Estimated by a model fitted to DFT

Au(111)/ZnAl2O4(111) junction
functional: estimated r2SCAN+rVV10
remark: this method failed a lab check: work of separation
work of separation per unit area: 1.73 J/m^2

ZrIr3(100)/Pt(111) junction
functional: estimated r2SCAN+rVV10
work of separation per unit area: 5.27 J/m^2

SrMg2As2(10-11)/BeO2H2(101) junction
functional: estimated r2SCAN+rVV10
work of separation per unit area: 0.5 J/m^2

interface between Ag(111) and TiAl-terminated Ti3AlC(001)
functional: estimated r2SCAN+rVV10
remark: this method has passed no lab check, and failed one on pairs that react
interface separation energy: 2.37 J/m^2

Au(111) on B-ended ScB2(11−21) (aluminium diboride structure)
functional: estimated r2SCAN+rVV10
remark: this method has passed no lab check, and failed one on pairs that react
interface separation energy: 2.91 J/m^2

interface between Zr(0001) and Ta-terminated tungsten carbide-structured TaN(0001)
functional: estimated r2SCAN+rVV10
remark: this method has passed no lab check, and failed one on pairs that react
interface separation energy: 4.63 J/m^2

Sr(001) on ZnO(10−10) (wurtzite structure)
functional: estimated r2SCAN+rVV10
remark: this method failed a lab check: a work of adhesion's change between two substrates
interface separation energy: 1.42 J/m^2

Ta2O5(100)/SnWO4(010) junction
functional: estimated r2SCAN+rVV10
work of separation per unit area: 0.78 J/m^2

P-421m BaSe3(100) on Fm-3m GeTe(111)
functional: estimated r2SCAN+rVV10
work of separation per unit area: 0.55 J/m^2

Pnma TiB(001) on I41md TaP(001)
functional: estimated r2SCAN+rVV10
work of separation per unit area: 4.31 J/m^2

NiMnSb(111)/Re(10-10) junction
functional: estimated r2SCAN+rVV10
work of separation per unit area: 4.02 J/m^2

Ir2Si(001)/CuCl(100) junction
functional: estimated r2SCAN+rVV10
remark: this method failed a lab check: work of separation
work of separation per unit area: 1.35 J/m^2

Lu2Sn2O7(110)/Gd2Sn2O7(110) junction
functional: estimated r2SCAN+rVV10
work of separation per unit area: 2.99 J/m^2

interface between Ca(111) and YF3(111)
functional: estimated r2SCAN+rVV10
remark: this method failed a lab check: a work of adhesion's change between two substrates
interface separation energy: 0.93 J/m^2

interface between Ag(001) and ZnTiO3(10−14)
functional: estimated r2SCAN+rVV10
remark: this method failed a lab check: a work of adhesion's change between two substrates
interface separation energy: 0.82 J/m^2

MnPt(001)/ZnAl2Se4(100) junction
functional: estimated r2SCAN+rVV10
remark: this method failed a lab check: work of separation
work of separation per unit area: 1.5 J/m^2

Fe(100)/Ag2BaSnSe4(010) junction
functional: estimated r2SCAN+rVV10
remark: this method failed a lab check: work of separation
work of separation per unit area: 1.86 J/m^2

ScS(100)/La2SiO5(100) junction
functional: estimated r2SCAN+rVV10
remark: this method failed a lab check: work of separation
work of separation per unit area: 0.96 J/m^2

Pbcn W2C(101) on I4/mmm Y2BiO2(101)
functional: estimated r2SCAN+rVV10
work of separation per unit area: 2.65 J/m^2

Y2C(10-14)/BaTe(100) junction
functional: estimated r2SCAN+rVV10
remark: this method failed a lab check: work of separation
work of separation per unit area: 0.79 J/m^2

Fm-3m TiN(100) on I4/mmm Ca4As2O(101)
functional: estimated r2SCAN+rVV10
remark: this method failed a lab check: work of separation
work of separation per unit area: 0.83 J/m^2

Ta5Si3(110)/TaN(11-20) (P-6m2) junction
functional: estimated r2SCAN+rVV10
work of separation per unit area: 4.19 J/m^2

Fddd Sc2S3(001) on F-43m LiAlSi(110)
functional: estimated r2SCAN+rVV10
work of separation per unit area: 0.81 J/m^2

Rh(100)/Pd2Ge(10-10) junction
functional: estimated r2SCAN+rVV10
work of separation per unit area: 4.02 J/m^2